Machine-learning estimates, not calculations

- gallium mononitride, Mo_i diffusion, net charge 0: ML-predicted DFT-r2SCAN migration barrier 1.73 eV
- tetragonal SrTiO3 (space group I4/mcm), Ag on Sr's site next to Zr on Sr's site: ML-DFT-HSE06 (remark: shallow levels aren't counted) trap level Et − Ev (+/0) 3.3 eV
- zircon-type hafnium(IV) silicate, In–Nb defect pair (InHf–NbSi): surrogate DFT-HSE06 Eb (In_Hf⁰ + Nb_Si⁺ -> (In_Hf–Nb_Si)⁺, positive = bound) 0.22 eV
- aluminium nitride, Ag_i diffusion, net charge 0: surrogate DFT-HSE06 migration barrier 0.68 eV
- alpha-aluminum(III) oxide (space group #167), Cr–Na defect pair (Cr_i–Na_i): ML-predicted DFT-HSE06 (remark: shallow levels aren't counted) trap level Et − Ev (3+/2+) 3.13 eV
- 4H-carborundum (space group #186), B–Be defect pair (BC–BeC): ML-DFT-HSE06 Eb (B_C⁻ + Be_C²⁻ -> (B_C–Be_C)³⁻, positive = bound) -1.03 eV
- zinc-blende GaP (space group F-43m), Mo on Ga's site next to Se on P's site: ML-estimated DFT-HSE06 Eb (neutral pair from neutral constituents, positive = bound) 1.31 eV
- magnesium monoxide, Mn–K defect pair (Mn_Mg–K_i): surrogate DFT-HSE06 Eb (neutral pair from neutral constituents, positive = bound) 1.52 eV
- rhombohedral perovskite lanthanum aluminium oxide, Nb–Sb defect pair (NbLa–SbLa): ML-DFT-HSE06 (remark: shallow levels aren't counted) trap depth Ec − Et (0/2−) 0.84 eV
- elemental silicon, Ag–Cr defect pair (Ag_Si–Cr_i): ML-estimated DFT-HSE06 Eb (neutral pair from neutral constituents, positive = bound) 1.76 eV
- m-zirconium(IV) oxide, N–Ni defect pair (N_O–Ni_i): ML-estimated DFT-HSE06 (remark: shallow levels aren't counted) trap level Et − Ev (5+/4+) 1.15 eV
- baddeleyite-type hafnium(IV) oxide, P–Sc defect pair (PHf–ScHf): ML-predicted DFT-HSE06 (remark: shallow levels aren't counted) trap level Et − Ev (2+/+) 0.31 eV
- monoclinic gallium sesquioxide, Y–O defect pair (Y_Ga–O_i): ML-DFT-HSE06 Eb (Y_Ga⁰ + O_i²⁻ -> (Y_Ga–O_i)²⁻, positive = bound) 1.04 eV
- h-boron nitride (space group #194), N–Fe defect pair (N_B–Fe_i): estimated DFT-HSE06 (remark: shallow levels aren't counted) trap level Et − Ev (2+/+) 0.43 eV
- α-quartz silicon(IV) oxide (space group #154), Y–F defect pair (Y_Si–F_i): ML-estimated DFT-HSE06 Eb (Y_Si⁻ + F_i⁻ -> (Y_Si–F_i)²⁻, positive = bound) -0.19 eV
- c-diindium trioxide, Br–Mg defect pair (BrO–MgIn): estimated DFT-HSE06 (remark: shallow levels aren't counted) trap level Et − Ev (2+/0) 0.84 eV